Surrogate-model predictions

compound  space group  case  theory  result
Si2N2O  Cmc21  complex of indium substituting for silicon and a Ni_i interstitial  surrogate HSE06  binding energy (positive if they attract) (between neutral defects) 2.81 eV
Al2O3  C2/m  As_O + V_O complex with charge -1, θ-phase  ML-estimated HSE06  activation energy for migration 4.26 eV